an ML model of a dielectric-dependent hybrid + spin-orbit coupling predicts that BaSnO3/LaSc0.75Lu0.25O3 on NdScO3(001) (remark: this method failed a lab check) has a VBO (BaSnO₃ relative to LaSc₀.₇₅Lu₀.₂₅O₃) of -1.0 eV.
ML-r2SCAN meta-GGA gives a (0001) slab of zirconium silver nitride (Zr₄AgN₃) (No. 194) an E_vac − EF of 4.0 eV.
ML-r2SCAN meta-GGA gives the Bi_As + As_Bi antisite pair in As3 Bi1 O9 (No. 11) (charge: 0) a close anti-site pair energy of 3.0 eV.
ML-r2SCAN meta-GGA predicts that the K-Rb-Na-Hg compound KRb₇Na₈Hg₃₂ (No. 53) has a bulk modulus K of 18 GPa.
ML-r2SCAN meta-GGA predicts that Al4 As4 Ir7 Si2 (No. 148) has a ΔHf of -0.6 eV atom⁻¹.
ML-HSE06 hybrid DFT predicts that silver zinc pyrophosphate (No. 136) has an optical dielectric constant of 2.9.
ML-r2SCAN meta-GGA predicts that amorphous Si85Co15 oxynitride with 18% N (remark: a learned potential made the glass) has a static relative permittivity εr of 5.3.
ML-r2SCAN meta-GGA gives the (021) surface of CrPdCu2 (Pmmn) an adsorption energy E_ads of N at the r2SCAN level of -0.5 eV.